| Formula | Symmetry | Theory | Result |
|---|---|---|---|
| Fr6Na6Tl3Cu11F45 | I4/mmm | ML-r²SCAN+U | saturation magnetisation μ_0M_s 0.028 T |
| C14Pb18Br2N2Pd | P-1 | ML-r²SCAN+rVV10 shifted to the HSE06 gap | 589 nm birefringence 0.60 |